Machine-learning estimates, not calculations

crystal & functional & remark & interface separation energy [J m⁻²] \\
\hline
cubic indium phosphide (110) on top of cubic rubidium auride (100) & ML-r²SCAN+rVV10 & - & 0.95 \\
orthorhombic BaPdS2(010) on top of orthorhombic antiperovskite Ca3AsN(110) & ML-r²SCAN+rVV10 & - & 0.91 \\
full-Heusler Co2FeAl(100) on top of tetragonal CZTSe(100) & ML-r²SCAN+rVV10 & this method failed a lab check: work of separation & 2.52 \\
β-Ta2N(0001) on top of CsCl-type TbMg(100) & ML-r²SCAN+rVV10 & - & 3.67 \\
body-centered cubic molybdenum(110) on top of monoclinic hafnium tritelluride (001) & ML-r²SCAN+rVV10 & - & 1.91 \\
cubic TiIr3(110) on top of monoclinic molybdenum dioxide (010) & ML-r²SCAN+rVV10 & - & 2.32 \\
tetragonal Zr3GeO8(101) on top of orthorhombic zinc monoarsenide (010) & ML-r²SCAN+rVV10 & - & 1.18 \\
tetragonal niobium arsenide (103) on top of orthorhombic Ti6Ge5(010) & ML-r²SCAN+rVV10 & - & 2.57 \\